Estimated by a model fitted to DFT

alpha-quartz silica, O-site N adjacent to an interstitial vanadium atom
functional: ML-HSE06 hybrid DFT
remark: shallow levels aren't counted
transition level above valence band (+2/+1): 1.34 eV

rutile germanium dioxide (#136), Ge-site Mo adjacent to Ge-site Y
functional: ML-HSE06 hybrid DFT
binding energy (positive if they attract) (Mo_Ge(+2) + Y_Ge(-1) → Mo_Ge–Y_Ge(+1)): 1.15 eV